# ML estimates

[ML-r²SCAN+rVV10 shifted to the HSE06 gap] Cd3ScP3 in Pnma: RI (long-wavelength limit) = 3.40
[ML-r²SCANh] Y16AuIn15O48 in P-1: D_calc = 6.51 g/cm3
[ML-DFT-r2SCAN] NbAg6Zn in P-6m2: plasmonic quality factor −ε_1/ε_2 at 633 nm = 0.51
[ML-DFT-r2SCAN] La2Rh2SbN in P-6m2: reflection dip wavelength λ_dip = 622 nm